Values estimated by a neural network for materials that may not exist.

Be4Sr5Ni2 (space group P2/m) by ML-r²SCAN -> C12 18 GPa
Sr16Cu7CaO28 (space group P-6) by ML-HSE -> D_calc 5.27 g/cm^3
AsI (space group C2/m) by ML-r2SCAN and r2SCAN+rVV10 -> ionic dielectric constant ε_ion 6.9
H8C3Cl2O (space group P21212) by ML-r2SCAN with spin–orbit coupling -> hole-band spin splitting 0.24 meV
Au6InLa2 (space group P-4) by ML-r²SCAN -> average sound velocity 1.30 km/s
Se3Sr2 (space group C2/c) by ML-r2SCAN+rVV10 -> ratio of bulk modulus to shear modulus 2.13
Bi3CsKO7Y (space group P63) by ML-HSE -> electronic dipole polarizability 29.9 Å³ per formula unit
Ni5O4 (space group P2/m) by ML-r2SCAN+U -> maximum local magnetic moment 1.60 μ_B